Surrogate-model predictions

Crystal; Space group; Case; Method; Migration barrier [eV]
α-quartz germanium oxide; P3121, trigonal; W_{i} migration, neutral; ML-HSE06 hybrid DFT; 1.86
ZrN; Fm-3m; Ag migration by the vacancy mechanism, rock-salt, on N's site, paired with a vacancy of N; ML-predicted r2SCAN meta-GGA; 3.7
3C-carborundum; F-43m, cubic; v_{C}-mediated W_{C} diffusion, +1 charge state; ML-predicted r2SCAN meta-GGA; 5.16
zinc blende ZnS; F-43m, cubic; v_{Zn}-mediated Y_{Zn} diffusion, -1 charge state; surrogate r2SCAN meta-GGA; 1.71
Si3N4; P63/m; As migration by the interstitial mechanism, β-phase, charge 0; surrogate r2SCAN meta-GGA; 0.27
zinc blende ZnTe; F-43m, cubic; Mn_{i} migration, +1 charge state; surrogate r2SCAN meta-GGA; 0.45
tetragonal zirconium oxide; P42/nmc, tetragonal; v_{Zr}-mediated Ba_{Zr} diffusion, -6 charge state; ML-predicted r2SCAN meta-GGA; 3.2
rhombohedral yttrium oxide fluoride; R-3m, rhombohedral; Mn_{i} migration, +2 charge state; ML-predicted r2SCAN meta-GGA; 2.07
bixbyite indium sesquioxide; Ia-3, cubic; v_{In}-mediated Fe_{In} diffusion, -2 charge state; estimated HSE06 hybrid DFT; 2.14
zinc blende gallium(III) phosphide; F-43m, cubic; v_{P}-mediated As_{P} diffusion, +3 charge state; ML-predicted HSE06 hybrid DFT; 2.44
BAs; F-43m; H migration by the interstitial mechanism, zinc-blende, charge +1; ML-estimated HSE06 hybrid DFT; 0.77
zinc blende ZnSe; F-43m, cubic; v_{Se}-mediated P_{Se} diffusion, -1 charge state; surrogate HSE06 hybrid DFT; 2.42
bixbyite scandium(III) oxide; Ia-3, cubic; v_{O}-mediated Br_{O} diffusion, +3 charge state; surrogate r2SCAN meta-GGA; 2.07
cuprite dicopper oxide; Pn-3m, cubic; Be_{i} migration, +2 charge state; surrogate r2SCAN meta-GGA; 0.62
polar orthorhombic hafnium dioxide; Pca21, orthorhombic; Lu_{i} migration, +3 charge state; surrogate HSE06 hybrid DFT; 2.54
garnet Y3Al5O12; Ia-3d, cubic; Bi_{i} migration, -1 charge state; surrogate r2SCAN meta-GGA; 0.86